Output of a DFT surrogate for possibly hypothetical materials (not simulated directly):

According to ML-r²SCAN, DyHf [Pm3̄m] has a permittivity at 633 nm (ε1) of -3.